Crystal; Symmetry; System; Functional; Remark; Result
orthorhombic HfMgSb₂; Cmcm, #63; -; ML-r2SCAN meta-GGA; -; Drude plasma energy ħΩ_p 2.82 eV
amorphous Sb23Ga23Sr7Se47; -; -; ML-r2SCAN+rVV10; a learned potential made the glass; E_form -0.51 eV atom⁻¹
MgGe2SnN4; Pmn21; (010) surface; an ML model of the study of adsorption in HSE06 (starting from r2SCAN's structures); -; sulfur adsorption energy calculated with the HSE06 hybrid functional 0.10 eV
monoclinic Pd₅Te; C2/m, #12; (203) surface plane; an ML model of the study of adsorption in HSE06+D4 (starting from r2SCAN's structures); -; CO adsorption energy (HSE06+D4) -2.10 eV
I4/m Zr₅Te₄(100)/P6₃/mmc MoS₂(0001) stack, lattice match 2; -; -; ML-r2SCAN+rVV10; this method failed a lab check; work of separation W_sep 0.33 J/m2
cubic Mg₁₃Al₁₆; I4̄3m, #217; -; ML-r2SCAN meta-GGA; -; average linear thermal expansion coefficient at 300 K 18.6 10⁻⁶/K
AgNbO₃/Ba₀.₅Ca₀.₅SnO₃ interface on Ba₀.₅Sr₀.₅TiO₃(001); -; -; an ML model of a dielectric-dependent hybrid + SOC; this method failed a lab check; conduction band step from AgNbO₃ to Ba₀.₅Ca₀.₅SnO₃ 0.67 eV
orthorhombic C₄H₈N₂O₅; Pnma, #62; -; ML-r2SCAN+rVV10; -; electron effective mass m* 5.2 m0
film of a-Sc₀.₆Ta₀.₄O₁.₉ on ML MoS₂; -; -; ML-r2SCAN with hybrid band edges; "a learned potential made the glass; this method failed a lab check"; ΔEc (Sc₀.₆Ta₀.₄O₁.₉ relative to MoS₂) 1.93 eV
TiNi/AlGaN₂(0001) Schottky junction; -; -; ML-r2SCAN meta-GGA; -; interfacial energy γ -0.79 J/m2
Te₀.₆Se₀.₃₇Ge₀.₀₃ glass; -; -; ML-r2SCAN meta-GGA; a learned potential made the glass; εs 27.4
monolayer SnSe on Tl(10-10); -; -; ML-r2SCAN+rVV10; -; unrelaxed work of separation W_sep 0.50 J/m2
HfPd₃/Si(001) Schottky junction; -; -; ML-r2SCAN meta-GGA; -; interfacial energy γ 0.88 J/m2
I4mm Pb₂ZrTiO₆(100) [perovskite (110)] covered by I4/m Ba₂CaWO₆(001), lattice match 2; -; -; ML-r2SCAN+rVV10 with HSE06 band edges; -; valence band step from Pb₂ZrTiO₆ to Ba₂CaWO₆ -1.04 eV
tetragonal CuMg₂GaS₄; I4̄2m, #121; N at the S position (N_S); ML-r2SCAN with HSE06 band edges; further charges may be stable; acceptor ionization energy (0/−) 1.15 eV
rhombohedral La₃Pt₇Cu₂; R3̄m, #166; -; ML-r2SCAN meta-GGA; -; bulk modulus 158 GPa
ML h-BN/ZrC(100); -; -; ML-r2SCAN+rVV10 with HSE06 band edges; this method failed a lab check; n-SBH 2.40 eV
TiP/SiGe(001) Schottky junction; -; -; ML-r2SCAN with HSE06 band edges; this method failed a lab check; n-SBH 0.58 eV
tetragonal LaAgCu₂; P4/nmm, #129; (102) surface plane; ML-r2SCAN+rVV10; -; vacuum work function 3.28 eV
monoclinic MgCr₃Ni₃B₆; C2/m, #12; -; ML-r2SCAN meta-GGA; -; bulk modulus 196 GPa
amorphous Sb16Ge22Te54S8; -; -; an ML model of a learned potential; -; ρ 5.41 g/cm³
cubic ScPtZn₂; Fm3̄m, #225; (331) surface plane; ML-r2SCAN meta-GGA; -; vacuum work function 3.87 eV
Sb(0001) on MoN(0001) (δ-MoN structure); -; -; ML-r2SCAN+rVV10; this method failed a lab check; work of separation W_sep 0.89 J/m2
Pnma Ni3B(010) on I41/amd Mg2NF(001); -; -; ML-r2SCAN+rVV10 with HSE06 band edges; this method failed a lab check; n-SBH 1.51 eV